Estimates for ideal, clean interfaces

When Mo-terminated trimolybdenum silicide (001) (A15 type) covered by cobalt(0001) is calculated with estimated r2SCAN+rVV10 (remark: this method has passed no lab check, and failed one on pairs that react), the work of interfacial separation per unit area is 3.86 J/m2.
We ran estimated r2SCAN+rVV10 on tetragonal Pt3Ge(112) grown on AlB2-type ThNi2(10-11) and found that its interface separation energy is 3.9 J/m2.
When B2 HoHg(100) grown on tetragonal barium tungstate (001) is calculated with estimated r2SCAN+rVV10 (remark: this method failed a lab check: work of separation), the interface separation energy is 1.61 J/m2.
We ran estimated r2SCAN+rVV10 on D88 pentatitanium trisilicide (10-10) grown on cubic germanium telluride (111) (remark: this method failed a lab check: work of separation) and found that its interface separation energy is 2.65 J/m2.
When hafnium silicate (100) (zircon type) covered by hafnium(0001) is calculated with estimated r2SCAN+rVV10 (remark: this method failed a lab check: a work of adhesion's change between two substrates), the work of interfacial separation per unit area is 1.72 J/m2.
We ran estimated r2SCAN+rVV10 on cubic yttrium oxide (110) grown on orthorhombic lanthanum yttrium oxide (100) and found that its interface separation energy is 1.49 J/m2.
We ran estimated r2SCAN+rVV10 on orthorhombic iron carbide (010) grown on cubic Cu3Au(111) and found that its interface separation energy is 3.4 J/m2.
We ran estimated r2SCAN+rVV10 on orthorhombic Y3TaO7(110) grown on enargite-type copper selenophosphate (010) and found that its interface separation energy is 0.81 J/m2.
When Al(001) on Sr-ended SrHfO3(101) (orthorhombic perovskite structure) is calculated with estimated r2SCAN+rVV10 (remark: this method failed a lab check: a work of adhesion's change between two substrates), the work of interfacial separation per unit area is 1.08 J/m2.
When RuAl(110) on Ti-ended PbTiO3(100) (tetragonal perovskite structure) is calculated with estimated r2SCAN+rVV10 (remark: this method failed a lab check: a work of adhesion's change between two substrates), the work of interfacial separation per unit area is 1.88 J/m2.
We ran estimated r2SCAN+rVV10 on cubic YPd3(111) grown on hexagonal tantalum disulfide (0001) and found that its interface separation energy is 2.1 J/m2.
We ran estimated r2SCAN+rVV10 on P4/mmm MnGa(001) on P42/mnm IrO2(110) and found that its interface separation energy is 4.23 J/m2.
We ran estimated r2SCAN+rVV10 on B1 potassium fluoride (100) grown on cubic beryllium selenide (110) and found that its interface separation energy is 0.23 J/m2.
We ran estimated r2SCAN+rVV10 on D03 triiron silicide (100) grown on hexagonal chromium aluminum carbide (0001) and found that its interface separation energy is 5.22 J/m2.
When α-Al(110) grown on sulvanite-type copper tantalum telluride (110) is calculated with estimated r2SCAN+rVV10 (remark: this method failed a lab check: work of separation), the interface separation energy is 0.75 J/m2.
When orthorhombic copper germanide (001) grown on orthorhombic ruthenium diboride (110) is calculated with estimated r2SCAN+rVV10, the interface separation energy is 2.85 J/m2.